tetragonal Ga4HfNi2Sr2 [P4/nmm]
functional: ML-r2SCAN
Im ε_inter at ħω = 0.5 eV: 53

monoclinic AlGa6Mn [P2_1/m]
functional: ML-r2SCAN
Im ε_inter at ħω = 0.5 eV: 78